Crystal	Space group	Method	Electronic permittivity
Br4P	C2/m	ML-DFT-HSE06	3.8
INa4O12Sc3Si3	P-43n	ML-DFT-r2SCAN	2.8